Surrogate-model predictions

Task: estimate the ML-predicted r2SCAN+rVV10 result for P63mc CdBr2(0001) on F-43m GaP(111)B.
Answer: work of separation W_sep 0.27 J/m^2